Estimates, from a fitted model

At 300 K, CuIr2Te3.9S0.1 has an ML-estimated Debye temperature of 163 K.
This thesis concerns Ba2Mg2ZnSe2O2, which has an ML-estimated Debye temperature of 250 K.